# Surrogate-model predictions (not first-principles results)

With ML-DFT-HSE06, we obtain for PdMn2S4O16 (P-1, no. 2) an optical permittivity ε_opt of 3.2.
With ML-DFT-HSE06, we obtain for K5CaNi6O12 (P1, no. 1) an optical permittivity ε_opt of 3.8.